Surrogate-model predictions

baddeleyite-type hafnia, complex formed by a Ba substitutional on Hf and interstitial O | ML-estimated HSE06 hybrid DFT (remark: shallow levels aren't counted) | E(0/+1) - E_VBM 0.84 eV
4H-silicon carbide [P63mc], complex formed by a Fe substitutional on C and an O substitutional on C | ML-predicted HSE06 hybrid DFT (remark: shallow levels aren't counted) | E(0/+1) - E_VBM 1.94 eV